Task: estimate the ML-r²SCAN result for cesium difluorophosphate [Pnma, orthorhombic].
Answer: electron polaron binding energy 143 meV

Q: What does ML-r²SCAN give for ScAgP2O7 [P21/c, monoclinic]?
A: The electron polaron binding energy is 172 meV.